| compound | symmetry | theory | result |
|---|---|---|---|
| Ga2Ti3N2 (01-111) | R-3m, No. 166 | ML-DFT-r2SCAN | workfunction 3.64 eV |
| Sr2SnTe3 | Immm | ML-r²SCAN+rVV10 | bulk elastic modulus 39.1 GPa |